Calculated results with some random noise added

Compound & Space group & Case & Method & Remark & Result \\
\hline
hexagonal GaN & - & complex of In substituting for Ga and Mg on the Ga site & approximate HSE06 & a level of In_Ga–Mg_Ga(0) may be missing & pair binding energy for a Fermi level at the valence band's top 0.07 eV \\
m-HfO2 & - & nearest-neighbour configuration of a single Si atom replacing Hf and the C-on-O substitution & approximate HSE06 & - & transition level below conduction band (+2/-2) 2.37 eV \\
2H-WS2 & P63/mmc & V_S defect with Nb substituting for W as its nearest neighbour & approximate HSE06 & - & energy released by the reaction Nb_W(-1) + v_S(0) → Nb_W–v_S(-1) -0.03 eV \\
antiferrodistortive SrTiO3 & - & nearest-neighbor pair of a vacancy on the oxygen site and niobium at a titanium site & approximate HSE06 & sensitive to the host's soft mode; the perfect host can distort, which the reference lacks & binding energy (positive if they attract) (Nb_Ti(+1) + v_O(+2) → Nb_Ti–v_O(+3)) -0.63 eV \\
4H-SiC & P63mc & nearest-neighbor pair of a missing Si atom and a C atom occupying a Si site & approximate HSE06 & C_Si–v_Si can rearrange into a lower defect; v_Si can rearrange into a lower defect & pair binding energy at total charge 0 0.11 eV \\
fluorite CaF2 & - & oxygen in place of one fluorine atom beside substitutional oxygen on the fluorine sublattice & approximate HSE06 & - & +1/0 level, VBM-referenced 4.19 eV \\
2H-WSe2 & - & W vacancy & approximate HSE06 & - & -2/-3 thermodynamic level below the CBM 0.33 eV \\
BeO & - & +5 state of mobile interstitial Ta, wurtzite & approximate r2SCAN & r2SCAN's barrier changed by +0.32 eV from the smaller supercell to the larger, so it may not be converged in the cell's size; In r2SCAN another form that isn't compact lies up to 0.2 eV below the one that the barrier counts from & migration enthalpy (within the (0 0 1) plane) 2.56 eV \\
B1 MgO & - & F_O substitutional defect in the first coordination shell of a single B atom replacing Mg & approximate HSE06 & B_Mg–F_O can rearrange into a lower defect & E_B (neutral) 1.75 eV \\
2H-MoS2 & P63/mmc & Ta replacing a Mo atom paired with the Mo vacancy & approximate HSE06 & - & binding energy for all-neutral constituents 0.43 eV \\
zinc-blende AlAs & - & nearest-neighbor pair of substitutional tellurium on the arsenic sublattice and oxygen replacing an arsenic atom & approximate HSE06 & - & energy released by the reaction O_As(+1) + Te_As(+1) → O_As–Te_As(+2) 0.15 eV \\
YF3 & Pnma & +3 state of interstitially diffusing Sb, orthorhombic & approximate r2SCAN & - & migration enthalpy (along [0 1 0]) 1.46 eV \\
zinc-blende InP & F-43m & Se on P's site next to Se on P's site & approximate HSE06 & - & binding energy (attraction positive) for Se_P(+1) + Se_P(+1) → Se_P–Se_P(+2) -0.59 eV \\
monoclinic ZrO2 & - & La at a site normally held by Zr and C at a site normally held by O side by side & approximate HSE06 & - & reaction energy gain for C_O(0) + La_Zr(-1) → C_O–La_Zr(-1) 0.32 eV \\
bixbyite In2O3 & - & zirconium on the indium site beside nitrogen substituting for oxygen & approximate HSE06 & - & binding energy for all-neutral constituents 1.56 eV \\
beta-Ga2O3 & C2/m & Ge replacing a Ga atom next to Mg at a Ga site & approximate HSE06 & - & binding energy when E_F lies at mid-gap 0.76 eV \\
litharge-type SnO & - & 0 state of Pd_int & approximate r2SCAN & - & migration barrier (within the (0 0 1) plane) 0.36 eV \\
silicon & - & nitrogen replacing a silicon atom next to zinc on the silicon site & approximate HSE06 & - & binding energy (positive if they attract) (between neutral defects) 1.89 eV \\
orthorhombic Si2N2O & - & vacant Si site next to the O-on-N substitution & approximate HSE06 & O_N–v_Si(-3) may not be converged; O_N–v_Si can rearrange into a lower defect; v_Si(-4) may not be converged; v_Si can rearrange into a lower defect & complex binding energy, O_N(+1) + v_Si(-4) → O_N–v_Si(-3) 5.6 eV \\
GaAs & F-43m & N on the As site paired with a As vacancy, q = +1, zinc-blende & approximate r2SCAN & - & diffusion barrier (in all three dimensions) 3.59 eV \\
α-Al2O3 & - & C_O-Ti_Al complex & approximate HSE06 & C_O–Ti_Al(+7) may not be converged; the host may rearrange around C_O–Ti_Al(+7); C_O(+6) may not be converged & binding energy associated with C_O(+6) + Ti_Al(+1) → C_O–Ti_Al(+7) -2.55 eV \\
ZnSe & - & Sc on Zn moving with a neighbouring V_Zn in charge state -1, zinc-blende & approximate r2SCAN & - & activation energy for migration (in all three dimensions) 1.31 eV \\
rutile SnO2 & - & nearest-neighbor pair of the Sn vacancy and a V_O vacancy & approximate HSE06 & v_O–v_Sn can rearrange into a lower defect; v_Sn can rearrange into a lower defect & binding energy (positive if they attract) (v_O(+2) + v_Sn(-3) → v_O–v_Sn(-1)) 4.21 eV \\
C & Fd-3m & N_C-O_C pair & approximate HSE06 & - & +1/0 level relative to the VBM 2.76 eV \\